Values estimated by a neural network:

ML-r2SCAN run on HfGe/InGaAs2(001) metal-semiconductor junction finished: energy per unit interface area = 0.50 J m⁻²
an ML model of an optimally tuned hybrid with spin-orbit coupling run on Be7Zn8SnSe8S8 [P21/m] finished: predicted bandgap energy = 2.49 eV
ML-HSE06 run on CuCdGaS3 [I-42d, #122] finished: predicted bandgap energy = 1.78 eV
ML-GW (G0W0 from r²SCAN) run on CdPt3O6 [P1] finished: predicted bandgap energy = 1.02 eV
ML-r2SCAN run on Ta4IrZn2 [P6222], (10-12) surface finished: surface formation energy = 2.55 J m⁻²
ML-r²SCAN+rVV10 run on AlZn12Si14Os7 [Cmcm, #63] finished: K0 = 168 GPa
ML-r2SCAN run on Zr5AlSn2 [I4/mcm], (100) surface finished: electron work function = 4.05 eV
ML-HSE06 + spin-orbit coupling run on Zn0.375Cd0.625Se/MgS0.25Se0.75 on InP(001) (remark: this method failed a lab check) finished: valence band offset Ev(Zn0.375Cd0.625Se) − Ev(MgS0.25Se0.75) = 0.95 eV
ML-r²SCAN+D3 run on amorphous germanium-arsenic-antimony-sulfur (3 at.% Ge, 27 at.% As, 61 at.% Sb and 9 at.% S) (remark: a learned potential made the glass) finished: formation energy per atom = 0.00 eV atom⁻¹
ML-r²SCAN+rVV10 run on C9H9BrN2O4 [P-1, #2] finished: mh = 8.2 m₀
ML-r2SCAN run on Mo4BN3 (100) [Pm-3m, #221] finished: NH3 adsorption energy (r2SCAN) = -0.92 eV
ML-HSE06 + spin-orbit coupling run on interface of Al0.125Ga0.875As0.5625Sb0.4375 with In0.1875Al0.6875Ga0.125As0.375Sb0.625 (substrate: InP(001)) (remark: this method failed a lab check) finished: valence band offset Ev(Al0.125Ga0.875As0.5625Sb0.4375) − Ev(In0.1875Al0.6875Ga0.125As0.375Sb0.625) = 0.01 eV
ML-r2SCAN run on Sc4Co2MgSn [R-3m, #166] finished: Drude plasma energy ħΩ_p = 2.14 eV
ML-r²SCAN+rVV10 run on film of hexagonal MoTe2(0001) on monoclinic Ba3As14(010) (remark: this method failed a lab check) finished: ideal work of separation = 0.21 J m⁻²
ML-r2SCAN run on Zr [P63/mmc, #194], dilute Mg impurity finished: solution energy relative to the elemental solute = 0.23 eV
ML-r²SCAN with HSE06's shift run on amorphous Zr11.7Si9.7Hf9Y8.6O36N25 (remark: a learned potential made the glass; this method failed a lab check) finished: predicted Tauc optical gap = 3.59 eV
ML-HSE06 + spin-orbit coupling run on interface of InGaSb (In fraction 0.25) with AlGaSb (Al fraction 0.4375) (substrate: GaSb(001)) (remark: this method failed a lab check) finished: valence band offset Ev(In0.25Ga0.75Sb) − Ev(Al0.4375Ga0.5625Sb) = 0.28 eV
ML-HSE06 run on KCr5Se8 [C2/m] finished: optical dielectric constant = 9.8
ML-HSE06 + spin-orbit coupling run on Si0.28125Ge0.6875Sn0.03125/Si0.5Ge0.5 on Ge(001) (remark: this method failed a lab check) finished: valence band offset Ev(Si0.28125Ge0.6875Sn0.03125) − Ev(Si0.5Ge0.5) = 0.13 eV
ML-r2SCAN run on amorphous HfSiO4 with a PbHf metal gate (remark: a learned potential made the glass) finished: unrelaxed interfacial separation energy per unit area = 0.55 J m⁻²
ML-r2SCAN run on LiCuMg2Te3 (130) [Cmcm, #63] finished: surface formation energy = 0.29 J m⁻²
ML-r²SCAN, from the Fermi surface run on TiAg2 [I4mm, #107] finished: mean free-carrier plasma frequency ωpl = 3.28 eV
ML-r2SCAN run on Sr18Pd3Pt2Rh4 [P21/m, #11] finished: elastic shear modulus = 12.9 GPa
ML-HSE06 run on YZnSiH [P4/nmm, #129] finished: formation energy from the elements = -0.56 eV atom⁻¹